Ce2MnO2Te2 [C2/m]; ML-DFT (r2SCAN); conduction-band effective mass 1.39 m_e
BaCaGaGeN [P2_1/m]; ML-DFT (r2SCAN); conduction-band effective mass 0.51 m_e